Properties predicted by machine learning (not calculations):

With ML-r2SCAN+rVV10, we obtain for a (11-20)-oriented surface of YSc2N (yttrium scandium nitride) [R-3m] a work function of 3.04 eV.
Calculations on interstitial N in BiNbO4 [P-1] with an ML model of the study of a defect (r2SCAN, against HSE06's band edges) (remark: further charges may be stable) yield a defect's formation energy in mid-gap, under the growth that favours it of 4.55 eV.
With ML-r2SCAN+U, we obtain for W/Fe site exchange in Fe2WO6 (iron tungsten oxide) [R3m] (charge: 0) an energy to exchange two nearby atoms of 1.96 eV.
With ML-DFT-PBEsol, we obtain for La6CrGe2S6 [Immm] a predicted band gap of 0.00 eV.
Calculations on Fm-3m Yb(111) on Pnnm CaBr2(110), fit 2 with ML-r2SCAN+rVV10 (remark: this method failed a lab check) yield a work of separation of 0.51 J/m².
Calculations on Pt2Ge/Cd2SeTe (001) with ML-DFT-r2SCAN yield an interface energy of 0.70 J/m².
With ML-r2SCAN+U+rVV10, we obtain for KBiVCl6 (potassium bismuth vanadium chloride) [P-31c] a hole mass of 40 m_e.
Calculations on Si3P4 [P-43m] with ML-DD-RSH-CAM with spin-orbit coupling yield a predicted band gap of 0.89 eV.